tetragonal Ti3Ge2 [P4/mbm], neutral titanium vacancy, Ti-rich
functional: ML-r2SCAN meta-GGA
defect formation energy: 2.82 eV

Cd0.9375Mg0.0625S0.1875Se0.8125/Ga0.375In0.625P heterojunction, pseudomorphic on InP(001)
functional: ML-HSE06 + spin-orbit coupling
remark: this method failed a lab check
electron barrier from the first layer into the second: 0.36 eV

Be2Cd4MoO9 [P-1]
functional: ML-r2SCAN meta-GGA
electronic permittivity: 4.70

IrW/a-SiO2
functional: ML-r2SCAN meta-GGA
remark: a learned potential made the glass
unrelaxed work of separation: 1.23 J/m²

cubic CdTe [F-43m], cadmium-site cobalt
functional: ML-r2SCAN with HSE06 band edges
remark: further charges may be stable
transition level above valence band (+1/0): 0.01 eV

a-Si0.46Sr0.32B0.22O1.57
functional: ML-r2SCAN+rVV10
remark: a learned potential made the glass
Young's modulus: 55 GPa

Zr3Ga2/silicon(111) interface, with Ga segregated at the interface
functional: ML-r2SCAN with HSE06 band edges
remark: this method failed a lab check
electron barrier: 0.38 eV

crystalline titanium nitride/a-HfSiO4, with 7 O/nm² at the interface
functional: ML-r2SCAN meta-GGA
remark: a learned potential made the glass; this method failed a lab check
effective work function: 5.80 eV

Lu2Zn [Pmma], (100) surface
functional: ML-r2SCAN meta-GGA
work function: 3.30 eV

monoclinic Ca6As2Se3 [C2/m]
functional: ML-r2SCAN+rVV10
bulk modulus: 41.9 GPa

a-Se0.34Ge0.32As0.17Te0.17
functional: an ML model of a learned potential
density: 4.66 g/cm³

BaMg(O2)2 [P4/mmm]
functional: ML-r2SCAN meta-GGA
electronic permittivity by r2SCAN: 3.28

cesium tantalate/Sr0.5Pb0.5Hf0.75Ti0.25O3 heterojunction, pseudomorphic on SrSnO3(001)
functional: an ML model of a dielectric-dependent hybrid + spin-orbit coupling
remark: this method failed a lab check
hole barrier from the first layer into the second: -0.94 eV

YPt2/zinc telluride (001) interface
functional: ML-r2SCAN with HSE06 band edges
remark: this method failed a lab check
electron barrier: 0.92 eV

ErAs on Si(111)
functional: ML-r2SCAN with HSE06 band edges
remark: this method failed a lab check; 4f levels left out
electron barrier: 0.38 eV

triclinic Sr10H14CdN4O4 (0 2 1) [P-1], from the bulk band edges
functional: ML-HSE06 hybrid DFT
ionization potential: 4.07 eV

a-Si0.92Ta0.08Ox
functional: ML-r2SCAN meta-GGA
remark: a learned potential made the glass
estimated gap with tail states: 4.76 eV

tetragonal lanthanum oxytelluride (101)/tetragonal barium titanate (100) heterojunction
functional: ML-r2SCAN+rVV10 with HSE06 band edges
valence offset (film less substrate): 2.33 eV

orthorhombic TaMnAgPd [Pmmm]
functional: ML-r2SCAN meta-GGA
shear modulus: 62 GPa

monoclinic Ca2PtTa [P21/m]
functional: ML-r2SCAN meta-GGA
plasma frequency: 2.65 eV

triclinic V2Mo2Se11 [P1]
functional: an ML model of an optimally tuned hybrid with spin-orbit coupling
estimated band gap: 1.28 eV

GdBeC2 [P42/mbc]
functional: ML-r2SCAN meta-GGA
shear modulus: 100 GPa

Cu2In2TeS3 [C2], Y on Cu's site
functional: ML-r2SCAN with HSE06 band edges
remark: further charges may be stable
transition level above valence band (+1/0): 1.01 eV

O solute in hcp Co at 900 K
functional: ML-r2SCAN meta-GGA
free energy of segregation to grain boundaries: -0.84 eV

PbGe0.25Hf0.75O3/yttrium scandate heterojunction, pseudomorphic on SrTiO3(001)
functional: an ML model of a dielectric-dependent hybrid + spin-orbit coupling
remark: this method failed a lab check
electron barrier from the first layer into the second: 2.96 eV

tetragonal AgTcO4 [I41/a]
functional: ML-r2SCAN+rVV10
bulk modulus: 60 GPa

Y0.5Bi0.5Al0.75Sc0.25O3/Na0.5K0.5TaO3 heterojunction, pseudomorphic on NaNbO3(001)
functional: an ML model of a dielectric-dependent hybrid + spin-orbit coupling
remark: this method failed a lab check
electron barrier from the first layer into the second: -1.15 eV

Rh with Sn in solid solution (650 K)
functional: ML-r2SCAN meta-GGA
free energy of segregation to grain boundaries: -0.54 eV

ThNi2S2 bilayer
functional: ML-r2SCAN+rVV10
remark: this method failed a lab check
work of separation: 0.413 J/m²

a-Ba0.5Li0.26Hf0.24O1.11
functional: ML-r2SCAN+rVV10
remark: a learned potential made the glass
formation energy: -3.09 eV/atom

cubic NiAu7 [Fm-3m]
functional: ML-r2SCAN+rVV10
shear modulus: 24.8 GPa

SbTe2 bilayer
functional: ML-r2SCAN+rVV10
remark: this method failed a lab check
work of separation: 0.362 J/m²